Output of a DFT surrogate for known or invented materials

GdNiAu (Cmcm) | ML-r2SCAN meta-GGA | ρ(300 K): 25 μΩ·cm